# Values estimated by a neural network for possibly hypothetical materials

We ran ML-r2SCAN shifted to the HSE06 gap on BaBeN2O7 (P-1) and found that its Δn (long-wavelength limit) is 0.133. When SrZn2Sb2MoN6 (P21) is calculated with ML-r2SCAN shifted to the HSE06 gap, the Δn (long-wavelength limit) is 0.162. We ran ML-r2SCAN+rVV10 shifted to the HSE06 gap on C20H44Li2P4 (P-1) and found that its Δn (long-wavelength limit) is 0.038. When Nb3TeBr4F3 (P3m1) is calculated with ML-r2SCAN+rVV10 shifted to the HSE06 gap, the Δn (long-wavelength limit) is 0.36. We ran ML-r2SCAN+rVV10 shifted to the HSE06 gap on KScMoS4 (P2) and found that its Δn (long-wavelength limit) is 0.64. We ran ML-r2SCAN shifted to the HSE06 gap on Zn3Al2Ge3P8 (P-4) and found that its Δn (long-wavelength limit) is 0.0069. When C16H11I2NOMo (P-1) is calculated with ML-r2SCAN+rVV10 shifted to the HSE06 gap, the Δn (long-wavelength limit) is 0.38. When KNaCeTe3 (P2_1/m) is calculated with ML-r2SCAN+rVV10 shifted to the HSE06 gap, the Δn (long-wavelength limit) is 0.35. We ran ML-r2SCAN+U shifted to the HSE06 gap on Li2Ti3Cl8 (C2/m) and found that its Δn (long-wavelength limit) is 0.055. We ran ML-r2SCAN shifted to the HSE06 gap on CaPaZnS2O10 (P42/mmc) and found that its Δn (long-wavelength limit) is 0.0268. When NaCuH2 (Fddd) is calculated with ML-r2SCAN shifted to the HSE06 gap, the Δn (long-wavelength limit) is 0.252. We ran ML-r2SCAN+rVV10 shifted to the HSE06 gap on SrCaMnSe3 (Cmcm) and found that its Δn (long-wavelength limit) is 0.037. We ran ML-r2SCAN shifted to the HSE06 gap on Cs4U4Sb3PO24 (P21/c) and found that its Δn (long-wavelength limit) is 0.047. When CuMg(OH)3Br (P2_1/m) is calculated with ML-r2SCAN+rVV10 shifted to the HSE06 gap, the Δn (long-wavelength limit) is 0.054. When LiNdV4N8 (Pnma) is calculated with ML-r2SCAN shifted to the HSE06 gap, the Δn (long-wavelength limit) is 0.206. We ran ML-r2SCAN+rVV10 shifted to the HSE06 gap on NaBeNpS3 (Cc) and found that its Δn (long-wavelength limit) is 0.271.